Approximate values: calculated results with some random noise added.

Method: approximate r2SCAN; property: (1−/0) level relative to the valence band maximum; structure: F at the O position neighboring an O monovacancy (FO–VO) in monoclinic HfO2; value: 4.21 eV.
The entry for Sc incorporated on Ga or In sites at the In0.25Ga0.75As/GaAs(001) heterojunction interface (areal density 1.56 × 10¹⁴ cm⁻²) records the approximate r2SCAN shift of the VBO and CBO (In0.25Ga0.75As − GaAs) as 0.01 eV.
Applied to the AlxGa1−xAs (x = 0.9375)/Si1−xGex (x = 0.875) heterojunction, coherently strained to (110)-oriented GaAs (remark: this method failed a lab check: barrier for electrons), approximate HSE06+SOC gives the conduction-band edge of Si0.125Ge0.875 above that of Al0.9375Ga0.0625As as about 0.0 eV.
With exchange and correlation described by approximate r2SCAN, the metastable (1−/0) level relative to the valence band maximum for F at the O position neighboring an O monovacancy (FO–VO) in Si2N2O (Cmc21, orthorhombic) is about 2.2 eV.
Question: For MoSe2(0001) [P63/mmc] with a TiSi2(111) [Fddd] overlayer (remark: this method failed a lab check: a barrier's change between two metals on one substrate), what is the Schottky barrier Φ_p in approximate r2SCAN+rVV10 with HSE06 band edges? Answer: about 0.3 eV.
With exchange and correlation described by approximate r2SCAN+rVV10, the W_sep for P63/mmc AuSn(10-10) on Fd-3m SrPd2(100) is 2.28 J m⁻².
Property: E_b for neutral pair from neutral constituents (positive if bound); system: Si at the Hf position neighboring Ta at the Hf position (SiHf–TaHf) in ferroelectric orthorhombic HfO2; approximate HSE06 value: 0.1 eV.
In the case of Ca at the Ga position neighboring Fe at the Ga position (CaGa–FeGa) in GaN, the E_b for neutral pair from neutral constituents (positive if bound) from approximate HSE06 is about 0.6 eV.
The valence-band edge of β-Al1.25Ga0.75O3 above that of β-AlGaO3 obtained with approximate dielectric-dependent hybrid+SOC for the β-(AlxGa1−x)2O3 (x = 0.625)/β-AlGaO3 heterojunction, coherently strained to (−201)-oriented β-Al1.25Ga0.75O3 (remark: this method failed a lab check: barrier for holes) is -0.18 eV.
The E_b for (Sc_Si–Sc_Si)¹⁻ formed from Sc_Si¹⁻ + Sc_Si⁰ (positive if bound) that approximate HSE06 assigns to Sc at the Si position neighboring Sc at the Si position (ScSi–ScSi) in 4H-SiC is -0.5 eV.
Property: unrelaxed work of separation; system: the Cd3Al–a-HfO2 interface (remark: a learned potential made the glass); approximate r2SCAN value: about 0.61 J m⁻².
Checked the approximate r2SCAN+rVV10 with HSE06 band edges valence-band edge of PbZrO3 above that of Ge for the PbZrO3(001) [Pbam]/Ge(110) [Fd-3m] heterojunction and got -1.97 eV.
Based on approximate r2SCAN+rVV10 with HSE06 band edges, the conduction-band edge of ZnAs2 above that of SbI3 for the ZnAs2(100) [P21/c]/SbI3(01-12) [R-3] heterojunction is estimated at about -0.3 eV.
Turning to Fe incorporated on Al or In sites at the In0.5Al0.5As/InP(001) heterojunction interface (areal density 1.43 × 10¹⁴ cm⁻²), the approximate HSE06 partition energy in In0.5Al0.5As relative to InP amounts to 0.13 eV.
